# Estimates from a network trained on simulations

Task: estimate the ML model of a dielectric-dependent hybrid with spin–orbit coupling result for the junction between Ba<sub>0.5</sub>Sr<sub>0.5</sub>Zr<sub>0.75</sub>Hf<sub>0.25</sub>O<sub>3</sub> and Ba<sub>0.5</sub>Ca<sub>0.5</sub>Zr<sub>0.75</sub>Ge<sub>0.25</sub>O<sub>3</sub> grown on Ba<sub>0.5</sub>Sr<sub>0.5</sub>Zr<sub>0.75</sub>Hf<sub>0.25</sub>O<sub>3</sub>(001) (remark: this method failed a lab check).
Answer: valence band offset (Ba<sub>0.5</sub>Sr<sub>0.5</sub>Zr<sub>0.75</sub>Hf<sub>0.25</sub>O<sub>3</sub> relative to Ba<sub>0.5</sub>Ca<sub>0.5</sub>Zr<sub>0.75</sub>Ge<sub>0.25</sub>O<sub>3</sub>) -0.1 eV

Q: What does an ML model of a dielectric-dependent hybrid with spin–orbit coupling give for the junction between YInO<sub>3</sub> and LaSc<sub>x</sub>Lu<sub>1−x</sub>O<sub>3</sub> (x = 0.5) grown on K<sub>0.5</sub>Ag<sub>0.5</sub>NbO<sub>3</sub>(001) (remark: this method failed a lab check)?
A: The valence band offset (YInO<sub>3</sub> relative to LaSc<sub>0.5</sub>Lu<sub>0.5</sub>O<sub>3</sub>) is -0.2 eV.